Output of a DFT surrogate for real and hypothetical materials:

Rh11Au7Si2 [Cm, no. 8], (111) face
functional: ML-r2SCAN meta-GGA
surface energy: 1.62 J/m2

Na6BiOsO8 [P2], (001) surface
functional: ML-r2SCAN meta-GGA
surface energy: 0.61 J/m2

Li7Al2Si2I22 [R3, no. 146], (11-23) face
functional: ML-r2SCAN meta-GGA
surface energy: 0.08 J/m2

antimony oxysulfide (Sb2OS2) [P4/nmm, no. 129], (001) face
functional: ML-r2SCAN+D4
surface energy: 0.19 J/m2

KLiCu6S4 [P-3m1, no. 164], (01-11) face
functional: ML-r2SCAN+rVV10
surface energy: 0.46 J/m2

Mn3CrN [Cmcm, no. 63], (011) face
functional: ML-r2SCAN meta-GGA
surface energy: 1.68 J/m2

manganese disulphide (MnS2) [I-4, no. 82], (100) face
functional: ML-r2SCAN+rVV10
surface energy: 0.36 J/m2

Si3Te4O2 [Pmc21, no. 26], (100) face
functional: ML-r2SCAN meta-GGA
surface energy: 0.20 J/m2

lithium zinc phosphide (LiZnP) [I41/acd, no. 142], (112) face
functional: ML-r2SCAN meta-GGA
surface energy: 0.61 J/m2

Li2CdGaBr7 [P1, no. 1], (011) face
functional: ML-r2SCAN+rVV10
surface energy: 0.21 J/m2

Mg3Ag4Ga [I4/mmm, no. 139], (001) face
functional: ML-r2SCAN meta-GGA
surface energy: 1.01 J/m2

CsCuNd2S4 [P2/m, no. 10], (100) face
functional: ML-r2SCAN+rVV10
surface energy: 0.57 J/m2